Surrogate-model predictions for real and hypothetical materials (not first-principles results):

Calculations on ZnInAlS4 (P21/m) with ML-r2SCAN+rVV10 yield a Poisson ratio of 0.288.

With ML-r2SCAN+rVV10, we obtain for Na2Se2Zn (No. 72) a Poisson ratio of 0.313.

Calculations on NiB2MoO6 (C2/c) with ML-r2SCAN+U yield a Poisson ratio of 0.305.

Calculations on Ru3Si (I4/mmm) with ML-DFT-r2SCAN yield a Poisson ratio of 0.287.